compound; symmetry; functional; static dielectric constant
Ca3PbTi8F40; Cm; ML-PBE0; 9.6
orthorhombic GaNaSe2; Cmc2_1; ML-r2SCAN meta-GGA; 10.0
monoclinic C4H10BN3; P2_1/c; ML-r2SCAN meta-GGA; 3.70
cubic NiFeC2S2; Pa-3; ML-r2SCAN meta-GGA; 17.7
In4Ge3O12; P-1; ML-r2SCAN meta-GGA; 16.0
tetragonal Ag15TlSc3H3F28; P4_1; ML-r2SCAN meta-GGA; 12.7
monoclinic Bi2Te4O11; C2/c; ML-HSEsol; 32.8
Ce(VO4)F; Fm-3m; ML-r2SCAN meta-GGA; 23.6
orthorhombic Cu2ZnBeF8; Cmc2_1; ML-r2SCAN and HSE06; 6.11
monoclinic PbGe3S4; Pm; ML-r2SCAN and r2SCAN+rVV10; 24.6
orthorhombic FeMnLi6O8; Pmn2_1; ML-r2SCAN meta-GGA; 8.4
trigonal PdMgTeO6; P-31c; ML-r2SCAN meta-GGA; 10.3
rhombohedral C4H4MnF8O2; R3; ML-r2SCAN+rVV10 and HSE06; 3.62
monoclinic BaSnO6P; P2_1/c; ML-r2SCAN meta-GGA; 10.1
monoclinic Ir3GdO6; C2/m; ML-r2SCAN meta-GGA; 13.5
rhombohedral InIrO3; R3c; ML-r2SCAN+U, with HSE06's ε∞; 12.9